Calculated results with some random noise added

Co-site Mg with an adjacent Co vacancy in Co (hcp) was studied in approximate r2SCAN, where its migration enthalpy (in all three dimensions) equals 0.97 eV.

Within approximate HSE06, the N monovacancy directly beside Fe at a site normally held by Ga in wurtzite GaN (P63mc) is found to have a ε(+2/+1) referenced to the valence band edge of 0.78 eV.

Within approximate HSE06, a N vacancy beside a C_Si substitution in β-Si3N4 (remark: C_Si–v_N can rearrange into a lower defect) is found to have a (+3/+1) level measured from the valence band maximum of 1.44 eV.

Within approximate r2SCAN, mobile interstitial Ta with charge +2 in fluorite CaF2 (unpaired electrons: 1) is found to have a rate-limiting migration barrier (in all three dimensions) of 3.3 eV.

Tungsten on the indium site next to zinc substituting for indium in bixbyite In2O3 was studied in approximate HSE06, where its binding energy (positive if they attract) (W_In(+3) + Zn_In(-1) → W_In–Zn_In(+2)) equals 1.22 eV.

Zr in place of one Hf atom beside Zr replacing a Hf atom in polar orthorhombic HfO2 was studied in approximate HSE06, where its energy released by the reaction Zr_Hf(0) + Zr_Hf(0) → Zr_Hf–Zr_Hf(0) equals -0.18 eV.

Within approximate HSE06, the W_Hf-O_i complex in HfZrO4 (Pc) (an ordered alloy) (remark: W_Hf–O_i(-5) may not be converged; some electrons of W_Hf–O_i(-5) may be the host's own; W_Hf–O_i(-6) may not be converged; some electrons of W_Hf–O_i(-6) may be the host's own) is found to have a transition level above valence band (-5/-6) of 4.92 eV.

Within approximate HSE06, the nearest-neighbour configuration of O substituting for N and the Y-on-Al substitution in wurtzite AlN is found to have a binding energy (positive if they attract) (O_N(+1) + Y_Al(0) → O_N–Y_Al(+1)) of 0.63 eV.

Within approximate HSE06, a vacant As site with the V_Al defect as its nearest neighbour in zinc-blende AlAs is found to have a thermodynamic charge transition level (+1/0) from the valence band of -0.33 eV.

Interstitial Zn in the +2 charge state in ZrO2 (P21/c) (monoclinic) was studied in approximate HSE06, where its migration energy (within the (1 0 0) plane) equals 2.17 eV.

Be on Ga's site next to Te on Sb's site in zinc-blende GaSb was studied in approximate HSE06, where its binding energy evaluated at the conduction band's bottom equals 0.35 eV.

Nitrogen substituting for oxygen beside boron replacing a silicon atom in alpha-quartz SiO2 was studied in approximate HSE06, where its binding energy (positive if they attract) (between neutral defects) equals 1.57 eV.

Ge substituting for Y immediately neighbouring F substituting for O in cubic Y2O3 (Ia-3) was studied in approximate HSE06, where its binding energy of the -2 complex equals 1.22 eV.

P substituting for Si paired with the Si vacancy in hafnon, HfSiO4 was studied in approximate HSE06 (remark: P_Si–v_Si(-5) has rearranged away from the named sites; P_Si–v_Si(-5) may not be converged; P_Si–v_Si can rearrange into a lower defect; v_Si(-4) may not be converged; v_Si can rearrange into a lower defect), where its binding energy of the complex formed via P_Si(-1) + v_Si(-4) → P_Si–v_Si(-5) equals -0.69 eV.

Within approximate HSE06, Cd in place of one Ga atom paired with Mg in place of one Ga atom in cubic GaP is found to have a thermodynamic charge transition level (-1/-2) from the valence band of 0.32 eV.

B on Si's site next to Zn on Si's site in diamond cubic Si (Fd-3m) was studied in approximate HSE06, where its binding energy (positive if they attract) (Fermi level at mid-gap) equals -0.02 eV.